Estimates, from a fitted model

compound | ML-estimated lattice constant a [Å]
Sr2Ba3Bi2O2 (I4/mmm), 4.989
Tb$_4$In$_6$Co$_7$ (Im$\bar{3}$m, no. 229), 6.54
Na$_6$Si$_4$W (P6$_3$mc, no. 186), 10.12
Ca$_6$Mo$_2$P$_6$H (R$\bar{3}$, no. 148), 10.47
Ca$_{3.03}$Lu$_{0.97}$Bi$_3$ (I$\bar{4}$3d, no. 220), 9.24
Ir$_{0.71}$Cu$_{0.29}$ (Fm$\bar{3}$m, no. 225), 3.699
V$_{0.9}$Ta$_{0.1}$Ge$_3$ (Pm$\bar{3}$m, no. 221), 5.246
BaMg$_2$As$_2$O$_8$ (R$\bar{3}$, no. 148), 5.211
Ti$_6$SbS$_8$ (R$\bar{3}$, no. 148), 7.75
Ho(HS)$_3$ (P6$_3$/m, no. 176), 8.35
MnZn$_2$ClO$_3$ (P4/nmm, no. 129), 5.929
Cu$_{0.9625}$Ru$_{0.0375}$ (Im$\bar{3}$m, no. 229), 6.099
C$_2$Al$_{0.07}$Cu$_{0.93}$N (P6$_3$/mmc, no. 194), 6.41
TmIrIn$_5$ (P4/mmm, no. 123), 4.545
GaAgSnP$_2$ (I4/mmm, no. 139), 4.644
Dy$_{0.5}$Er$_{0.5}$ (P6$_3$/mmc, no. 194), 3.607
Y$_{0.75}$Tb$_{0.25}$Rh (Pm$\bar{3}$m, no. 221), 3.745
MnNiSiRu (Fm$\bar{3}$m, no. 225), 6.103
BaTiTeO$_6$ (P312, no. 149), 5.192
NaAuO2 (R-3m), 4.203
BaHg$_2$K$_2$O$_4$ (P4/nbm, no. 125), 7.60
GdH$_6$Hg$_6$Au$_3$N$_6$O$_3$ (P6$_3$/mcm, no. 193), 7.58
Cu$_2$Ge$_2$MnTe$_6$ (I4/mcm, no. 140), 7.21
AlRh$_3$C$_2$ (P6$_3$/mmc, no. 194), 3.570